Estimates for ideal, clean interfaces

{"compound": "P6/mmm YSi2(10-10) on I4/mmm La2O2Te(101)", "method": "ML-r²SCAN+rVV10", "remark": "this method failed a lab check: work of separation", "ideal work of separation (W_sep) [J/m^2]": 0.6}
{"compound": "rhombohedral B₁₃C₂(0001) grown on cubic Ba₂MgWO₆(111)", "method": "ML-r²SCAN+rVV10", "remark": "this method failed a lab check: work of separation", "ideal work of separation (W_sep) [J/m^2]": 3.4}
{"compound": "Fd-3m YRh2(100) on Fm-3m Ag(100)", "method": "ML-r²SCAN+rVV10", "ideal work of separation (W_sep) [J/m^2]": 2.3}
{"compound": "Pm-3m CsBr(110) on Fm-3m LiCl(100)", "method": "ML-r²SCAN+rVV10", "ideal work of separation (W_sep) [J/m^2]": 0.3}
{"compound": "Fm-3m Co2MnSi(111) on P63/mmc Cr2AlC(0001)", "method": "ML-r²SCAN+rVV10", "ideal work of separation (W_sep) [J/m^2]": 5.2}
{"compound": "fcc Pt(100) grown on tetragonal Ti₂N(110)", "method": "ML-r²SCAN+rVV10", "ideal work of separation (W_sep) [J/m^2]": 6.2}
{"compound": "cubic NbN(100) grown on monoclinic Nb₂Se(001)", "method": "ML-r²SCAN+rVV10", "ideal work of separation (W_sep) [J/m^2]": 1.3}
{"compound": "P63/mmc Ti(10-11) on P6/mmm TiB2(0001)", "method": "ML-r²SCAN+rVV10", "ideal work of separation (W_sep) [J/m^2]": 8.2}